Estimates, from a fitted model

Columns: ML-estimated energy gap [electron volts]; ML-estimated volume per atom [Å^3]; ML-estimated formation enthalpy [eV/atom]; ML-estimated Debye temperature [K]
Al₀.₁₂Ga₀.₈₈Sb is 0.86, 29, -0.23, 270
FeNiMo₃O₇.₉₈N₀.₀₂ is 1.15, 10.8, -1.83, 440
Na0.98K0.02LiY2F8 is 10.70, 12.4, -4.02, 410
CrP₀.₈As₀.₂Se₃ is 1.03, 22, -0.43, 220
Ba₀.₈₅Cu₀.₁₅O is 2.13, 19.2, -2.59, 290
SnRb₂H₃I₃ is 3.14, 31, -0.72, 120
In₂MgTe₄ is 1.56, 34, -0.59, 170
Cu₁.₉Li₀.₁SnS₃ is 1.06, 20, -0.46, 280